ML estimates for possibly hypothetical materials

bilayer PtIn2S4 | ML-r2SCAN+rVV10 (remark: this method failed a lab check) | ideal work of separation: 0.436 J/m2
Rh$_{6}$SbS$_{4}$ [Cmcm, orthorhombic], interstitial S diffusion, path: the easiest | ML-r2SCAN on a learned potential's paths | E$_{mig}$: 0.89 eV
Sr3Ga3Si2TaO14 [P-1], (001) surface | ML-r2SCAN meta-GGA | surface formation energy: 1.08 J/m2
ZrSiS/monolayer MoSSe (Se side down) junction | ML-r2SCAN+rVV10 with HSE06 band edges (remark: this method failed a lab check) | n-type Schottky barrier height: 1.25 eV
Ca$_{3}$Al$_{2}$N$_{4}$ (calcium aluminum nitride) [Pnna, orthorhombic] | ML-r2SCAN meta-GGA | static dielectric constant ε$_{0}$: 18.0
La$_{2}$SbTe$_{3}$ [P4/nmm, tetragonal], (110) slab | ML-r2SCAN+rVV10 | work function: 3.93 eV
PrNbO4 [C2/c], interstitial H | an ML model of the study of a defect (r2SCAN+rVV10, against HSE06's band edges) (remark: further charges may be stable) | mid-gap defect formation energy in the most favourable chemical-potential limit: 0.68 eV
Ge–Sc–O–N glass (36.6 at.% Ge, 5 at.% Sc, 14 at.% O and 44.4 at.% N) | ML-r2SCAN with HSE06's shift (remark: a learned potential made the glass; this method failed a lab check) | estimated Tauc-plot optical bandgap: 3.24 eV